Estimates, from a fitted model

Columns: ML-estimated bulk modulus [gigapascals]; ML-estimated coefficient of linear thermal expansion [10⁻⁶/K]; ML-estimated heat of formation [eV atom⁻¹]; ML-estimated melting point [K]; ML-estimated room-temperature thermal conductivity [W/(m K)]
Ba3RuW2O11 (barium ruthenium tungsten oxide): 90 10.6 -2.63 1739 1.9
LaOs4Al12 intermetallic: 140 9.6 -0.50 1862 7.9
Zr3ZnN: 140 8.5 -1.00 2012 14
Mg0.66Mn0.34Cr2O4 (magnesium manganese chromium oxide): 200 5.8 -2.53 2350 6.9
Y2Ga2C (yttrium gallium carbide): 100 10.6 -0.68 1708 10
FePdTi intermetallic: 160 12.4 -0.40 1448 16
Er2InH6S3Cl9: 18 22.9 -1.31 574 0.9
CoNiGa intermetallic: 170 14.0 -0.29 1235 20